Surrogate-model predictions

Calculations on substitutional N on the C sublattice beside Cd substituting for C in 4H-SiC with estimated HSE06 (remark: shallow levels aren't counted) yield a E(0/-1) − E_VBM of 1.55 eV.
With ML-estimated HSE06, we obtain for Nb replacing an Y atom next to a N interstitial in C-type Y2O3 (remark: shallow levels aren't counted) a thermodynamic charge transition level (+4/+3) from the valence band of 0.89 eV.
With estimated HSE06, we obtain for substitutional germanium on the zirconium sublattice next to a lithium atom at an interstitial site in m-ZrO2 (remark: shallow levels aren't counted) a E(+1/-1) − E_VBM of 3.55 eV.
With ML-HSE06, we obtain for S substituting for O next to substitutional Sn on the Al site in α-Al2O3 (space group R-3c) (remark: shallow levels aren't counted) a transition level above valence band (+5/+3) of 0.09 eV.
Calculations on a nearest-neighbor pair of a Hf vacancy and In substituting for Hf in HfO2 (space group Pca21) with ML-predicted HSE06 (remark: shallow levels aren't counted) yield a -2/-3 ionization level above the VBM of 2.02 eV.